Calculated results with some random noise added

compound  space group  system  functional  remark  result
cubic BAs  F-43m  B monovacancy with Be on the B sublattice as its nearest neighbour  approximate HSE06  at or just beyond a band edge in HSE06  thermodynamic +1/0 level above the valence band -0.41 eV
monoclinic HfO2  -  In_Hf-V_O pair  approximate HSE06  -  transition level for -2/-3 relative to the VBM 5.52 eV
zinc-blende ZnS  -  interstitial H as a nearest neighbour of a single Al atom replacing Zn  approximate HSE06  -  ε(+2/0) − E_V 0.95 eV
wurtzite AlN  P63mc  Ga_Al substitution paired with an extra, interstitial N atom  approximate HSE06  -  0/-1 ionization level above the VBM 2.78 eV